Mg2TiCd [Fm-3m, #225] by ML-r2SCAN => unscreened plasma frequency 2.92 eV
ZnTa2S6 [C2/m], Ta and Zn on each other's sites, charge: 0 by ML-r2SCAN => energy required to interchange two atoms on nearby lattice sites 1.62 eV
monolayer HfSe2 on Cu(110) by ML-r2SCAN+rVV10 => work of adhesion W_adh for rigid separation 1.00 J/m2
AlGeTe3 [P-31m] by ML-r2SCAN+rVV10 => static ε_r 14.2